Approximate values from a learned model for possibly hypothetical materials (not first-principles results)

crystal, method, energy per unit interface area [J/m²]
interface between YSi and GaAs (001), ML-r2SCAN meta-GGA, -0.6
Zr3Cu4Si2 on Ge(111), ML-r2SCAN meta-GGA, 0.3
interface between Zn and O-terminated diamond (001), ML-r2SCAN meta-GGA, -2.2
interface between Zr2Ga and diamond (001), ML-r2SCAN meta-GGA, 3.0